Ag₂MgInF₇ weberite, (In_Mg + Mg_In) defect complex, charge: 0 | ML-r2SCAN | ΔE for site exchange of a nearby atom pair 0.34 eV
ThMnSi₂ [Cmcm], (Th_Mn + Mn_Th) defect complex, charge: 0 | ML-r2SCAN | ΔE for site exchange of a nearby atom pair 3.06 eV
Ta₃Zn₅ [P4/mmm], (Zn_Ta + Ta_Zn) defect complex, charge: 0 | ML-r2SCAN | ΔE for site exchange of a nearby atom pair 1.21 eV
CaSc₂S₄ [Pnma], (Sc_Ca + Ca_Sc) defect complex, charge: 0 | ML-r2SCAN | ΔE for site exchange of a nearby atom pair 1.75 eV
V3Mg [Pm-3n], Mg and V on each other's sites, charge: 0 | ML-r2SCAN | ΔE for site exchange of a nearby atom pair 0.59 eV
Li₅Ca₂Al₅Si₂Te₁₆ [I4̄2m], (Ca_Si + Si_Ca) defect complex, charge: 0 | ML-r2SCAN+rVV10 | ΔE for site exchange of a nearby atom pair 2.48 eV
osmium oxide tetrafluoride (OsOF₄) [P2₁/c], (F_Os + Os_F) defect complex, charge: 0 | ML-r2SCAN+rVV10 | ΔE for site exchange of a nearby atom pair 6.33 eV
Sr2ZnCu17P5 [P4/mmm], Sr and Cu on each other's sites, charge: 0 | ML-r2SCAN | ΔE for site exchange of a nearby atom pair 3.16 eV
Mg2B [Pnnm], B and Mg on each other's sites, charge: 0 | ML-r2SCAN | ΔE for site exchange of a nearby atom pair 3.24 eV
chalcopyrite MgSnSb₂, (Sn_Mg + Mg_Sn) defect complex, charge: 0 | ML-r2SCAN+rVV10 | ΔE for site exchange of a nearby atom pair 0.60 eV
Cd8Ru3Nb5O28 [C2], Cd and Nb on each other's sites, charge: 0 | ML-r2SCAN | ΔE for site exchange of a nearby atom pair 1.36 eV
AlGe [Pnma], Ge and Al on each other's sites, charge: 0 | ML-r2SCAN | ΔE for site exchange of a nearby atom pair 1.19 eV
Ba3NiNb2O9 [P-3m1], Nb and Ni on each other's sites, charge: 0 | ML-r2SCAN+U | ΔE for site exchange of a nearby atom pair 1.32 eV
tin monosulfide (SnS) [Pnma], (S_Sn + Sn_S) defect complex, charge: 0 | ML-r2SCAN+rVV10 | ΔE for site exchange of a nearby atom pair 3.72 eV
KAuIn₂S₄ [P3̄m1], (Au_S + S_Au) defect complex, charge: 0 | ML-r2SCAN | ΔE for site exchange of a nearby atom pair 2.65 eV
C₁₄H₁₁NO [P1̄], (C_N + N_C) defect complex, charge: 0 | ML-r2SCAN | ΔE for site exchange of a nearby atom pair 0.73 eV
MgBe2O3 [Imm2], O and Be on each other's sites, charge: 0 | ML-r2SCAN | ΔE for site exchange of a nearby atom pair 9.33 eV
Sb₂Te₂S [R3̄m], (Sb_Te + Te_Sb) defect complex, charge: 0 | ML-r2SCAN+rVV10 | ΔE for site exchange of a nearby atom pair 1.09 eV
Ca2Ga3Ru9Rh4 [Pmm2], Ru and Rh on each other's sites, charge: 0 | ML-r2SCAN | ΔE for site exchange of a nearby atom pair -0.25 eV
PtSi₆₄ [P4̄3m], (Pt_Si + Si_Pt) defect complex, charge: 0 | ML-r2SCAN | ΔE for site exchange of a nearby atom pair 1.52 eV
Ge₉P₃Ir₈ [Cm], (Ir_Ge + Ge_Ir) defect complex, charge: 0 | ML-r2SCAN | ΔE for site exchange of a nearby atom pair 2.36 eV
Sc₆GeBi₂N₃ [Cm], (Bi_Sc + Sc_Bi) defect complex, charge: 0 | ML-r2SCAN | ΔE for site exchange of a nearby atom pair 4.62 eV
ordered Si₀.₇₅Sn₀.₂₅ [Pm3̄n], (Sn_Si + Si_Sn) defect complex, charge: 0 | ML-r2SCAN | ΔE for site exchange of a nearby atom pair 0.12 eV
TaRu [Pm3̄m], (Ru_Ta + Ta_Ru) defect complex, charge: 0 | ML-r2SCAN | ΔE for site exchange of a nearby atom pair 0.95 eV